These calculated values have been blurred a little, so none is exact

approximate HSE06 run on diamond cubic Si (No. 227), antimony–tin complex (Sb_Si–Sn_Si) finished: binding energy E_b (positive means attraction) for E_F at the VBM = -0.18 eV
approximate HSE06 run on β-Si3N4, germanium–germanium complex (Ge_Si–Ge_Si) (remark: Ge_Si–Ge_Si(-4) has rearranged away from the named sites; Ge_Si–Ge_Si(-4) may not be converged; some electrons of Ge_Si–Ge_Si(-4) may be the host's own) finished: binding energy E_b (positive means attraction) for E_F at the CBM = -1.53 eV
approximate HSE06 run on wurtzite AlN (P63mc), C on N's site next to Y on Al's site finished: binding energy E_b (positive means attraction) for E_F at the CBM = -0.36 eV
approximate HSE06 run on wurtzite ZnO, interstitial cobalt (Co_i) diffusion, q = +2, unpaired electrons: 3 finished: migration barrier within the (0 0 1) plane = 0.96 eV
approximate HSE06 run on zircon-type HfSiO4, boron–lanthanum complex (B_Si–La_Hf) finished: binding energy E_b (positive means attraction) for B_Si^{1+} + La_Hf^{1-} -> (B_Si–La_Hf)^{0} = 1.71 eV
approximate HSE06 run on zinc-blende InP (F-43m), P on In's site next to Zn on In's site finished: binding energy E_b (positive means attraction) for P_In^{1+} + Zn_In^{1-} -> (P_In–Zn_In)^{0} = 0.72 eV
approximate HSE06 run on beta-Ga2O3, nitrogen–tin complex (N_O–Sn_Ga) finished: binding energy E_b (positive means attraction) for E_F at midgap = 0.24 eV
approximate HSE06 run on zinc-blende GaAs, carbon–carbon complex (C_As–C_As) finished: binding energy E_b (positive means attraction) for C_As^{1-} + C_As^{1-} -> (C_As–C_As)^{2-} = -0.71 eV
approximate HSE06 run on 4H-SiC, scandium–fluorine complex (Sc_Si–F_i) finished: binding energy E_b (positive means attraction) for E_F at the CBM = 0.53 eV
approximate r2SCAN run on wurtzite BeO, interstitial gallium (Ga_i) diffusion, q = +3 finished: migration barrier within the (0 0 1) plane = 2.16 eV
approximate HSE06 run on bixbyite In2O3, interstitial germanium (Ge_i) diffusion, q = +2 finished: migration energy (E_m) for three-dimensional transport = 0.87 eV
approximate r2SCAN run on Y3Al5O12 (Ia-3d), Ta migration by the interstitial mechanism, garnet, charge +5 (remark: In r2SCAN a form with the displaced host atom further from the guest, or the host further rearranged, lies up to 0.5 eV below the lowest compact form) finished: migration energy (E_m) for three-dimensional transport = 2.49 eV
approximate HSE06 run on InGaZnO4 (P2/m), Sn on In's site next to a vacancy of Ga, an ordered alloy (remark: Sn_In–v_Ga(+2) can rearrange into a lower defect; the host may rearrange around Sn_In–v_Ga(+2); the host may rearrange around Sn_In–v_Ga(+1)) finished: ε(1+/2+) − E_v = 0.04 eV
approximate r2SCAN run on hexagonal BN, interstitial indium (In_i) diffusion, q = +1 finished: migration barrier within the (0 0 1) plane = 0.08 eV
approximate HSE06 run on alpha-GaN, beryllium–lithium complex (Be_Ga–Li_Ga) finished: ε(3-/2-) − E_v = 1.88 eV
approximate HSE06 run on α-Al2O3 (R-3c), C on Al's site next to C on Al's site finished: binding energy E_b (positive means attraction) for C_Al^{1-} + C_Al^{1-} -> (C_Al–C_Al)^{2-} = 4.72 eV
approximate HSE06 run on ordered Hf0.5Zr0.5O2 (No. 7), tungsten–vacancy complex (W_Hf–V_O), ordered alloy structure finished: binding energy E_b (positive means attraction) for W_Hf^{0} + V_O^{0} -> (W_Hf–V_O)^{0} = 0.34 eV
approximate HSE06 run on rhombohedral LaAlO3, magnesium–magnesium complex (Mg_Al–Mg_Al) (remark: the host may rearrange around Mg_Al–Mg_Al(0)) finished: binding energy E_b (positive means attraction) for Mg_Al^{0} + Mg_Al^{0} -> (Mg_Al–Mg_Al)^{0} = 0.49 eV
approximate HSE06 run on monoclinic HfO2 (P21/c), F on O's site next to a vacancy of O finished: E_c − ε(0/1+) = 0.51 eV
approximate r2SCAN run on CaF2 (Fm-3m), As migration by the interstitial mechanism, fluorite-type, charge +3 (remark: 3 of the search's elastic bands or relaxations gave no result, which could hide a lower path; r2SCAN's barrier changed by -0.37 eV from the smaller supercell to the larger, so it may not be converged in the cell's size; The lowest form's or the saddle's largest moves, in the smaller cell and then in HSE06, add up to over 0.8 Å, so HSE06's value is less sure) finished: migration energy (E_m) for three-dimensional transport = 2.8 eV
approximate HSE06 run on cubic Sc2O3, aluminum incorporated on the scandium sublattice finished: E_c − ε(0/1+) = 4.73 eV
approximate HSE06 run on alpha-SnO, sodium–vacancy complex (Na_Sn–V_O) (remark: at or just beyond a band edge in HSE06) finished: ε(1-/1+) − E_v = 0.84 eV
approximate HSE06 run on BAs (F-43m), Pd migration by the interstitial mechanism, zinc-blende, charge 0 finished: migration energy (E_m) for three-dimensional transport = 1.12 eV
approximate r2SCAN run on diamond-cubic Ge, interstitial tungsten (W_i) diffusion, q = 0 (remark: At the highest saddle the closed shell isn't the lowest electronic state; If the spin changes on the way, to 2 unpaired electrons, the barrier in r2SCAN in the smaller cell could be as low as 0.76 eV; If the spin changes on the way, to 4 unpaired electrons, the barrier in r2SCAN in the smaller cell could be as low as 0.84 eV) finished: migration energy (E_m) for three-dimensional transport = 1.23 eV